None of the values below was calculated or measured; each is a machine-learned estimate of what the named method would yield. Some random noise has been added.

Surrogate HSE06 neutral-state binding energy for ZnS containing an interstitial Cl atom and a single Na interstitial as nearest neighbours: about 3.55 eV.
Estimated pair dissociation energy (energy needed to split the neutral pair into isolated neutral defects) for the Ni interstitial adjacent to a single As atom replacing Cd in CdTe (surrogate HSE06): 1.8 eV.
Next is Sb on the O sublattice as a nearest neighbour of substitutional La on the Ce site in fluorite CeO2, where surrogate HSE06 puts the pair binding strength (energy by which the neutral pair lies below its separate neutral constituents) at 0.30 eV.
Turning to the first-neighbour pair formed by the B_Ge substitutional defect and B at an interstitial site in SiGe (F-43m), the surrogate HSE06 association energy (energy released on pairing, with all species neutral) amounts to 2.6 eV.
With the surrogate HSE06 functional, the pair binding energy (neutral charge states, negative if unbound) for the nearest-neighbour configuration of a substitutional Ni atom and Ta on a host lattice site in Si works out to 2.5 eV.
For the 1NN complex of Pd at a site normally held by Si with one S atom in an interstitial position in silicon (remark: all defects neutral), the defect-defect binding energy at the surrogate HSE06 level of theory is 1.6 eV.
For a single B interstitial located at the SiGe(001)/NbSi2 boundary (remark: an idealized interface), surrogate r2SCAN gives the segregation energy per atom (most stable interface position minus a position inside the semiconductor) as -3.99 eV.
For the 1NN complex of a vacancy on the S sublattice with an extra Ta atom between lattice sites in MoS2 (P63/mmc), surrogate HSE06 gives the binding energy (neutral pair relative to its separate neutral parts, positive if bound) as 1.71 eV.
What does surrogate r2SCAN give for the best-site segregation energy of Pt at an interstitial site at the plane of contact between Pt2Ge and Si(001) (remark: an idealized interface)? -2.52 eV.
Checked the surrogate HSE06 complex binding energy (sum of the two neutral formation energies minus that of the neutral pair) for a single Hf atom replacing Be next to the F interstitial in BeO and got about 8.2 eV.
Applied to a film of Sr(111) on V2C(111) (ζ-Fe2N structure) with O at 10.5 atoms per nm² at the interface (remark: this method has passed no lab check, and failed one on pairs that react), surrogate r2SCAN+rVV10 gives the relaxed separation work (lower of the values for leaving the impurity on the film or on the substrate) as 1.9 J/m².
If you need the segregation energy per dopant atom for C occupying one Si site at the buried interface of MoB (relaxed from COD 9008953)-covered SiGe(001) (remark: an idealized interface), surrogate r2SCAN gives about -0.9 eV.
Note on the Pt(001)/orthorhombic perovskite-type NaTaO3(120) boundary decorated with a sheet density of 1.2e15 O atoms per cm² (remark: this method failed a lab check: a work of adhesion's change between two substrates): film-substrate work of separation (including relaxation, with the impurity remaining on the surface where it is more stable) with surrogate r2SCAN+rVV10 is about 0.6 J/m².
In the case of the Pt(111)/La2O3(0001) (A-type sesquioxide structure) stack with Cl at 0.38 monolayer coverage between the layers (remark: not checked against measurements), the relaxed work of separation from surrogate r2SCAN is 0.4 J/m2.
The value we adopt for the surrogate HSE06 pairing energy (isolated neutral defects minus neutral pair, positive if bound) of Ni occupying one Si site and interstitial Al side by side in SiGe, ordered as zinc blende (the real alloy is random) is 1.83 eV.
Surrogate r2SCAN | an extra Cl atom between lattice sites where TiB2 meets Si(111) (remark: an idealized interface) | solute segregation energy (energy with the dopant at its preferred interface site less that with it in the semiconductor) | about -1.5 eV
Surrogate HSE06 | the nearest-neighbour configuration of one Ga atom in place of a host Ge atom and S on a host lattice site in Ge (remark: all defects neutral) | binding energy | 1.3 eV
